Estimates, from a fitted model

For each compound: ML-estimated lattice constant a [Å]; ML-estimated Debye temperature θ_D [kelvin]; ML-estimated total thermal conductivity [W/(cm K)]
Ba5La8Ni4S21 (I4/m) = 8.72 266 0.0106
Zn6Te3Cl2O12 (P42/mbc) = 8.93 284 0.0153
EuHO (F-43m) = 5.175 310 0.0333
Ta(FeGe)6 (P6/mmm) = 4.936 435 0.0341
DyPdPb (F-43m) = 7.43 208 0.113
Tl2TeS4 (P-3m1) = 8.32 143 0.0056
YbMgGaO4 (R-3m) = 4.150 494 0.062
Co0.8Mn0.2In2O4 (Fd-3m) = 8.88 414 0.063
H8IrBr6N2 (Fm-3m) = 9.02 178 0.0120
Tm4As6Os7 (Im-3m) = 7.74 283 0.069
Pr4Co2As5 (P-3m1) = 4.199 283 0.0299
Si0.97Sn0.03 (Fd-3m) = 6.52 584 0.451
Ba3ScB3Se9 (P63cm) = 11.73 196 0.0084
Ir5SnAs (P4/mmm) = 4.102 251 0.088
SrNiAsF (P4/nmm) = 4.030 281 0.0377
CaCeN2 (R-3m) = 3.859 436 0.083
CsNa2FeF6 (R-3m) = 7.23 311 0.0180
K3NdF6 (Fm-3m) = 8.54 280 0.0184
YGe2Ag2 (I4/mmm) = 4.194 293 0.317
CoCu (Fm-3m) = 3.390 382 0.99
ScGePd2 (Fm-3m) = 6.40 263 0.098
Ba2CuTi2O7 (P-421m) = 7.55 387 0.0215
SbTe4H6BrN2F6 (Pa-3) = 9.63 176 0.0080
Fe1.08Co0.86Se0.14 (P4/nmm) = 5.418 410 0.348
La3FeInTe7 (P63) = 11.66 179 0.0071
CdSrSi (P63/mmc) = 4.628 277 0.0214
Al2Pb2Bi2S3Cl8 (R-3c) = 10.03 166 0.00497
Ru3P4 (I-43d) = 7.27 512 0.104
Cr0.6Mn0.6Fe0.6Co0.6Ni0.12Mg0.48O4 (Fd-3m) = 8.79 544 0.0480
CsDyC8O8 (P4/mcc) = 9.42 312 0.0272
Sr3ZnTa2O9 (P-3m1) = 5.334 364 0.0236
LuGaO3 (R-3c) = 5.060 475 0.071